Read every value below as a machine-learned estimate of what the stated method would give, not as a calculation or measurement. Some random noise has been added.

We consider Au(111)/LiTaO₃(101̄0) with a sheet density of 6.4e14 magnesium atoms per cm² between film and substrate (remark: not checked against measurements), for which the ML-predicted r²SCAN interfacial work of separation is about 1.0 J m⁻².
At the ML-predicted r²SCAN level, the relaxed interfacial work of separation for Mo(110) on ε-TaN-type TaN(112̄0) with 1.0e15 atoms/cm² of oxygen where the two meet (remark: not checked against measurements) is about 0.28 J m⁻².
Next is Pt(111) in contact with InTaO₄(1̄11) across an interface containing carbon at a dose of 6.3e14 cm^-2 (remark: this method failed a lab check: a work of adhesion's change between two substrates), where ML-predicted r2SCAN+rVV10 puts the relaxed separation work (lower of the values for leaving the impurity on the film or on the substrate) at 1.39 J m⁻².
Question: For Au(001)/TaB(101) with 8.9 atoms/nm² of carbon between film and substrate (remark: not checked against measurements), what is the interfacial work of separation (both surfaces relaxed, impurity retained by the one that binds it more strongly) in ML-predicted r²SCAN? Answer: 1.63 J m⁻².
Result for the Bi(0001)/corundum-type Al₂O₃(0001) interface with boron at a coverage of 2.43 ML (remark: not checked against measurements), ML-predicted r²SCAN level, relaxed work of separation: 0.4 J m⁻².
According to ML-predicted r²SCAN, the relaxed work of separation (cost per unit area of detaching the film, with the impurity on the more favourable face) for the interface between Co(0001) and MgWO₄(010) containing 0.15 ML of sulfur (remark: not checked against measurements) equals 0.2 J m⁻².
The ML-predicted r²SCAN prediction for the relaxed separation work of an interface holding 0.92 ML of nitrogen between Ag(111) and α-cristobalite-type SiO₂(101) (remark: not checked against measurements) is 0.2 J m⁻².
ML-predicted r²SCAN | the V(110)/LiTaO₃(101̄0) boundary decorated with aluminum at 9.2 atoms per nm² (remark: not checked against measurements) | interfacial work of separation | 1.1 J m⁻²
The relaxed interfacial work of separation for Rh(111) deposited over boron at a dose of 3.6e14 cm^-2 on β-gallia-type Ga₂O₃(010) (remark: this method failed a lab check: a work of adhesion's change between two substrates), according to ML-predicted r2SCAN+rVV10, is 3.0 J m⁻².
Next is the In(101)/4H-type SiC(112̄0) interface with 8.4e14 atoms/cm² of chlorine (remark: not checked against measurements), where ML-predicted r²SCAN puts the separation energy per unit area (after relaxation, impurity kept on the side that minimizes the energy) at about 1.15 J m⁻².
Our ML-predicted r²SCAN estimate of the relaxed separation work for an interface holding a sheet density of 1.1e15 silicon atoms per cm² between Rh(001) and LaAlO₃(101̄0) (remark: not checked against measurements) is about 1.10 J m⁻².
Modelling the Ag(001)/MgF₂(110) boundary decorated with 6.1 sulfur atoms per square nanometre (remark: this method failed a lab check: a work of adhesion's change between two substrates) with ML-predicted r2SCAN+rVV10, one finds that the relaxed separation energy per unit area is about 0.59 J m⁻².
In the ML-predicted r²SCAN description of Ag(001)/tetragonal zirconia-type ZrO₂(101) with 9.5e14 atoms/cm² of boron between film and substrate (remark: not checked against measurements), the separation energy per unit area (after relaxation, impurity kept on the side that minimizes the energy) is 1.0 J m⁻².
The ML-predicted r2SCAN+rVV10 functional places the film-substrate work of separation (including relaxation, with the impurity remaining on the surface where it is more stable) for Bi(0001) on N-terminated tungsten carbide-type TaN(101̄2) with 2.33 ML of boron between them (remark: this method has passed no lab check, and failed one on pairs that react) at about 0.37 J m⁻².
Next is the TiN(001)/C49-type TiSi₂(111) interface after the addition of nitrogen at 0.14 monolayer coverage (remark: not checked against measurements), where ML-predicted r²SCAN puts the relaxed separation work at 1.0 J m⁻².
For the relaxed work of adhesion of Pt(111) on YOF(0001) with 3.5e14 atoms/cm² of sulfur trapped beneath the film (remark: this method failed a lab check: a work of adhesion's change between two substrates), ML-predicted r2SCAN+rVV10 yields 0.4 J m⁻².
Turning to the Au(111)/BaO(001) stack with boron impurities at 3.8e14 cm⁻² between the layers (remark: this method failed a lab check: a work of adhesion's change between two substrates), the ML-predicted r2SCAN+rVV10 relaxed film-substrate work of separation amounts to 2.0 J m⁻².
